compound	method	remark	form. energy [eV atom⁻¹]
a-Ge$_{0.25}$As$_{0.18}$Te$_{0.57}$	ML-r2SCAN+D3	a learned potential made the glass	0.08
a-Ga$_{0.27}$Ge$_{0.23}$S$_{0.5}$	ML-r2SCAN+D3	a learned potential made the glass	-0.42
a-Sb$_{0.35}$B$_{0.2}$Se$_{0.45}$	ML-r2SCAN+D3	a learned potential made the glass	-0.24
amorphous Ta66Si23Al11 oxide	ML-r2SCAN	a learned potential made the glass	-2.94
amorphous Al85Si11Ta4 oxide	ML-r2SCAN	a learned potential made the glass	-3.08
amorphous aluminum silicon oxynitride (Si/(Al+Si) = 0.39, N/(N+O) = 0.09)	ML-r2SCAN	a learned potential made the glass	-2.83
amorphous Si88Sc12 oxide	ML-r2SCAN	a learned potential made the glass	-2.99
a-Ga$_{0.35}$As$_{0.14}$Se$_{0.51}$	ML-r2SCAN+D3	a learned potential made the glass	-0.48
a-Ga$_{0.09}$Si$_{0.18}$Te$_{0.73}$	ML-r2SCAN+D3	a learned potential made the glass	-0.02
amorphous Si48La35Sr17 oxide	ML-r2SCAN	a learned potential made the glass	-3.33
amorphous strontium silicon tantalum oxynitride (Si/(Sr+Si+Ta) = 0.23, Ta/(Sr+Si+Ta) = 0.14, N/(N+O) = 0.15)	ML-r2SCAN	a learned potential made the glass	-2.86
amorphous aluminum yttrium oxynitride (Y/(Al+Y) = 0.07, N/(N+O) = 0.22)	ML-r2SCAN	a learned potential made the glass	-2.69